{"compound": "MnScAlS₄", "space_group": "Imma, no. 74", "method": "ML-r2SCAN shifted to the HSE06 gap", "direct absorption onset at α = 1 μm⁻¹ [eV]": 2.4}
{"compound": "La₂Pd₄FeGe₃", "space_group": "P4̄m2, no. 115", "method": "ML-r2SCAN", "percentage of solar radiation absorbed by an opaque slab [%]": 43}
{"compound": "PaIr₃B₂", "space_group": "P6/mmm, no. 191", "method": "ML-r2SCAN", "cohesive energy [eV per atom]": 7.3}
{"compound": "Y5Zn2Se2", "space_group": "Cmce", "method": "ML-r2SCAN", "formation enthalpy with spin-orbit coupling [eV per atom]": -1.1}
{"compound": "Mn3RuPt2ZnIn2", "space_group": "Amm2", "method": "ML-r2SCAN", "reflectance at 550 nm [%]": 52}
{"compound": "AlSiSe₃", "space_group": "P3̄1m, no. 162", "system": "point defect F_Se, at the defect's most favorable μ limit", "method": "ML-r2SCAN+rVV10 with HSE06 band edges", "remark": "further charges may be stable", "E_form at the VBM (q = 0) [eV]": 2.0}
{"compound": "Ti8Ni16Bi7Sb", "space_group": "Pmn21", "method": "ML-r2SCAN", "L*": 79}
{"compound": "Al₂SiO₅", "space_group": "P2₁/c, no. 14", "method": "ML-r2SCAN", "sound velocity v_T (shear mode) [km/s]": 5.6}